Predictions of a model fitted to DFT for known or invented materials (not first-principles results):

Q: What does ML-r²SCAN+rVV10 give for Pnma SrHfO3(010) with an I41md NbAs(001) overlayer (remark: this method failed a lab check)?
A: The W_sep is 2.13 J/m^2.

Task: estimate the ML-r2SCAN result for the (10-12) NaBC surface in P-6m2.
Answer: γ_surf 1.02 J/m^2

Task: estimate the ML-r2SCAN result for LaEr9S6O3F12 in R-3m.
Answer: ion-clamped dielectric constant 4.34

Task: estimate the ML-r²SCAN+rVV10 result for Sr6Ca18As3P9O2 in Pmm2.
Answer: E_form -1.45 eV/atom

Task: estimate the ML-HSE06 result for NaCaAlF6 in P-31c.
Answer: E_form -3.69 eV/atom

Task: estimate the ML-rev-vdW-DF2 result for Li2BCu in Cmcm.
Answer: E_form 0.00 eV/atom

Q: What does ML-r2SCAN give for LiAcHf2N4 in Cmcm?
A: The estimated energy gap is 0.52 eV.

Task: estimate the ML-r2SCAN result for amorphous As95Ti5 oxide (remark: a learned potential made the glass).
Answer: estimated E_g including tail states 3.18 eV